Thanks — so Ge1 Ir1 Ni2 has an ML-estimated enthalpy of formation ΔH_f of -0.25 eV/atom, right?